Approximate values from a learned model (not simulated directly):

ML-r2SCAN+rVV10 run on CsF (cesium fluoride) (space group P6_3mc, #186) finished: mass density = 4.73 g/cm³